Estimates, from a fitted model

# ML-estimated ionization potential I_p [eV]; ML-estimated highest Γ-point phonon frequency [cm⁻¹]; ML-estimated thermal conductivity [W/m·K]
SmNa3Sb2 = 3.38 188 1.45
SrHf2Te3Se2 = 5.41 211 0.87
Ni3Rb2As3Se12 = 4.90 315 1.10
AlB3Sb4 = 5.02 615 54
In2Rb3Br9 = 7.22 217 0.487
AgSrOF = 5.84 446 2.17
tellurium dibromide = 6.25 221 0.97
Cu1.85Li0.15SnS3 = 5.47 409 1.75
SnCaAs2 = 4.85 242 2.64
Ge2SeO = 5.49 604 1.92
Mn0.15Mg0.85O = 4.90 539 8.7
K4Hf6MgS6N6 = 4.19 641 3.02
LaSiBrN2 = 6.20 1056 3.25
Be2ScK8SbP4 = 2.46 660 1.11
Te6H6 = 5.36 1878 2.97
Pb0.8Cd0.2Te [No. 225] = 4.98 59.5 0.95